Machine-learning estimates, not calculations

baddeleyite-type HfO2, P_Hf substitution next to a C atom at an interstitial site
functional: estimated HSE06
binding energy (attraction positive) for P_Hf(-1) + C_i(-2) → P_Hf–C_i(-3): 1.87 eV

4H-SiC, nearest-neighbor pair of an extra, interstitial Si atom and interstitial Cu
functional: ML-estimated HSE06
remark: shallow levels aren't counted
ε(+1/0) above the valence band maximum: 2.42 eV